Surrogate-model predictions

Crystal & Theory & Remark & Work of separation W$_{sep}$ [J/m²] \\
\hline
Ag(111)/LiPd(10$\bar{1}$0) & ML-r2SCAN+rVV10 & - & 2.45 \\
Pm-3m TiRe(100) on P-4m2 Si3Ge(112) [diamond structure (110)] & ML-r2SCAN+rVV10 & this method failed a lab check: work of separation & 5.48 \\